Machine-learning estimates (not first-principles results)

[ML-r2SCAN] Zr₄N₅ (I4/m): ħω_p (intraband, unscreened) = 3.6 eV
[ML-r2SCAN with spin–orbit coupling] Na₄MgO₃ (Cc): r²SCAN bandgap including SOC = 2.5 eV
[ML-r2SCAN] potassium diuranate (C2/m): transverse acoustic velocity = 2.3 km s⁻¹
[ML-r2SCAN+U shifted to the HSE06 gap] K₂MnU₃O₁₂ (R-3m): real refractive index (589 nm) = 2.2
[ML-r2SCAN] KGeTaSe₅ (P-1): slope of Eg versus pressure = -96 meV/GPa
[ML-r2SCAN+rVV10] KZnAuSe₂ (Cmme): theoretical density = 6.0 g/cc
[ML-r2SCAN] Al₁₂Ga₃FeP₁₉ (Pmn2₁): linear birefringence = 0.09
[ML-r2SCAN+rVV10 shifted to the HSE06 gap] TlMgRbBr₆ (P312): limiting efficiency of a 0.5-micrometre-thick solar cell based on the direct absorption spectrum = 9 %
[ML-r2SCAN with HSE06 band edges] apatite-type strontium vanadate fluoride, H interstitial defect, growth conditions most conducive to defect formation (remark: further charges may be stable): formation energy at the VBM for charge state +1 = -2.3 eV
[ML-r2SCAN+rVV10] Rb2SrCd2Te4 (C2/m), at 300 K: tunnelling contribution as a percentage of thermal conductivity = 16
[ML-r2SCAN+U] Cs₂NaMnO₄ (P2₁/m): largest gap in the phonon spectrum = 337 cm⁻¹
[ML-r2SCAN] YOs₄Ge₂ (P4₂/mnm): width of the hyperbolic region = 0.00 eV
[ML-r2SCAN] BaNi₂Ge (Pmmn): luminous transmittance of a 10 nm thick film = 33 %
[ML-r2SCAN] Ga₅Ag₅Ni₂ (R-3m): ħω_p (intraband, unscreened) = 6.1 eV
[ML-r2SCAN] Sr₂ZnCoSb₂Rh₄ (Cm): B = 95 GPa
[ML-r2SCAN] Ti3Zr3CuGe2 (P-62m): universal anisotropy index A^U = 0.3
[ML-r2SCAN] Li₂MnPt₉ (P4/mmm): opaque-surface solar absorptance α_sol = 28 %
[ML-r2SCAN+U+rVV10] Cr₁₀H₁₆CoO₁₀ (P-1): conduction-band density-of-states effective mass = 9 m_e
[ML-r2SCAN] lutetium digermanate (P2₁/c): elastic stiffness C11 = 222 GPa
[ML-r2SCAN+rVV10] Na2SrCeCl8 (P2/m): conduction-band density-of-states effective mass = 35 m_e
[ML-r2SCAN] Rb₂EuSi₄O₁₀F (P2₁/m): energy offset ΔE to the next same-spin valence band = 0.00 eV
[ML-r2SCAN] Pr3GaSb4Cl4O10 (P-4): electron effective mass me* along the c direction = 1.1 m_e
[ML-r2SCAN] Sr2PdAu4Sn3 (P-4m2): (ρλ)_max (worst transport axis) = 34 ×10⁻¹⁶ Ω m²
[ML-r2SCAN+rVV10] CaICl (Pnma): estimated lowest direct energy gap with spin–orbit effects = 4.4 eV
[ML-r2SCAN+rVV10 shifted to the HSE06 gap] C₁₄H₁₉BSe₂O₃ (P-1): energy at which direct absorption first reaches 10 per micrometre = 3.7 eV
[ML-r2SCAN] ordered Hf₁.₅Ti₁.₅MoN₅ (Cmc2₁) (remark: probably metallic, and in good metals electrons carry most of the heat): minimum lattice thermal conductivity = 1.8 W/(m·K)
[ML-r2SCAN+rVV10] Sr₂PCl (R-3m): conduction-band effective mass parallel to the ab plane = 0.5 m_e
[ML-HSE06] BaCu₄VO(AsO₄)₄ (P42₁2): estimated minimum direct band gap = 3.5 eV
[ML-r2SCAN] Sr2Y6Mg6Fe3 (P4mm): density of states at the Fermi level = 0.8 per eV per atom
[ML-r2SCAN] Co₄Cu₉As₈Au₃ (C2/m): universal anisotropy index A^U = 0.4
[ML-r2SCAN] SrMg₄Pt₂ (P4₂/mnm): lowest bare plasma energy over all polarisations = 4.5 eV
[ML-r2SCAN] LaZrCo₂Ge₂C (F222): B = 130 GPa